Estimated by a model fitted to DFT

Crystal & Functional & Remark & Ideal work of separation [J/m^2] \\
\hline
CuAl (001) (C2/m) on a NbFeSb (110) (F$\bar{4}$3m) substrate & estimated r²SCAN+rVV10 & this method failed a lab check: work of separation & 2.6 \\
C2/m CoGe(110) on P21/m Pt6Si5(001) & estimated r²SCAN+rVV10 & - & 3.5 \\
MoP (10$\bar{1}$1) (P$\bar{6}$m2) on an YGe$_3$ (010) (Cmcm) substrate & estimated r²SCAN+rVV10 & - & 2.7 \\
NiAl(110) on Li-ended LiAlO2(101) (γ-LiAlO2 structure) & estimated r²SCAN+rVV10 & this method failed a lab check: a work of adhesion's change between two substrates & 0.9 \\
TaGe$_2$ (0001) (P6$_2$22) on a ZrSe$_2$ (0001) (P$\bar{3}$m1) substrate & estimated r²SCAN+rVV10 & this method failed a lab check: work of separation & 0.8 \\
PtSb (10$\bar{1}$0) (P6$_3$/mmc) on a Ti$_3$Al (0001) (P6$_3$/mmc) substrate & estimated r²SCAN+rVV10 & - & 3 \\
AlF$_3$ (01$\bar{1}$2) (R$\bar{3}$c) on an ErAuSn (110) (F$\bar{4}$3m) substrate & estimated r²SCAN+rVV10 & - & 1 \\
P63/mmc Ho(10-10) on P4/nmm ZrSiSe(001) & estimated r²SCAN+rVV10 & - & 1.8 \\
MgAg (100) (Pm$\bar{3}$m) on a FeRh (100) (Pm$\bar{3}$m) substrate & estimated r²SCAN+rVV10 & - & 2.9 \\
CdSe (11$\bar{2}$0) (P6$_3$mc) on a CuInTe$_2$ (110) (I$\bar{4}$2d) substrate & estimated r²SCAN+rVV10 & - & 0.3 \\
P4/mmm NbRu(110) on P21212 Pd7Se4(100) & estimated r²SCAN+rVV10 & - & 3.4 \\
LaMg$_3$ (100) (Fm$\bar{3}$m) on a ScGe (111) (Cmcm) substrate & estimated r²SCAN+rVV10 & - & 1.6 \\
Fd-3m LaRh2(100) on Fd-3m PrMg2(100) & estimated r²SCAN+rVV10 & - & 2.9 \\
Cmcm BaPd(010) on P3121 IrGe4(10-11) & estimated r²SCAN+rVV10 & - & 1.7 \\
Al3Sc(111) on Si2N2O(010) (sinoite structure) & estimated r²SCAN+rVV10 & this method failed its lab check & 2.1 \\
P63/mcm Zr5Al3C(10-11) on Pm-3m SrMg(110) & estimated r²SCAN+rVV10 & - & 1.8 \\
Ni$_3$Sn$_4$ (100) (C2/m) on a LaRu$_2$ (100) (Fd$\bar{3}$m) substrate & estimated r²SCAN+rVV10 & - & 3 \\
SrPd$_2$ (111) (Fd$\bar{3}$m) on a NiB (010) (Cmcm) substrate & estimated r²SCAN+rVV10 & - & 2.3 \\
Nb$_6$C$_5$ (021) (C2/m) on a NbAu$_2$ (11$\bar{2}$0) (P6/mmm) substrate & estimated r²SCAN+rVV10 & - & 3.2 \\
W(110) on RuB2(110) (ruthenium diboride structure) & estimated r²SCAN+rVV10 & this method has passed no lab check, and failed one on pairs that react & 5.2 \\
SmRh (110) (Pm$\bar{3}$m) on a MoSe$_2$ (0001) (P6$_3$/mmc) substrate & estimated r²SCAN+rVV10 & this method failed a lab check: work of separation & 1.1 \\
NiO (100) (Fm$\bar{3}$m) on a Sr$_3$Sn$_2$O$_7$ (100) (Cmcm) substrate & estimated r²SCAN+rVV10 & - & 1.1 \\
Ti$_3$AlC$_2$ (0001) (P6$_3$/mmc) on a NiS (11$\bar{2}$0) (R3m) substrate & estimated r²SCAN+rVV10 & - & 4.1 \\
Nb$_3$Te$_4$ (10$\bar{1}$0) (P6$_3$/m) on a TiGa$_3$ (001) (I4/mmm) substrate & estimated r²SCAN+rVV10 & - & 1.6 \\
SiO$_2$ (10$\bar{1}$0) (P3$_2$21) on a Ge$_2$ON$_2$ (110) (Cmc2$_1$) substrate & estimated r²SCAN+rVV10 & - & 3.3 \\
P4/nmm ZrS(001) on I4mm BaSrTi2O6(110) [perovskite (100)] & estimated r²SCAN+rVV10 & this method failed a lab check: work of separation & 0.8 \\
Pnma SrRuO3(010) on P63/mmc Ru(10-11) & estimated r²SCAN+rVV10 & - & 3.4 \\
YB$_2$ (11$\bar{2}$0) (P6/mmm) on a PbTiO$_3$ (100) (Pm$\bar{3}$m) substrate & estimated r²SCAN+rVV10 & this method failed a lab check: work of separation & 2.7 \\
AgLaOS (001) (P4/nmm) on a PbZrO$_3$ (001) (Pbam) substrate & estimated r²SCAN+rVV10 & - & 1.3 \\
Ru (0001) (P6$_3$/mmc) on a Ca$_2$Si (100) (Pnma) substrate & estimated r²SCAN+rVV10 & this method failed a lab check: work of separation & 2.2 \\
Ce (001)–TiSi (001) interface & estimated r²SCAN+rVV10 & this method has passed no lab check, and failed one on pairs that react & 2.7 \\
HfMo$_2$ (111) (Fd$\bar{3}$m) on a Ti$_2$GaC (0001) (P6$_3$/mmc) substrate & estimated r²SCAN+rVV10 & - & 5.5 \\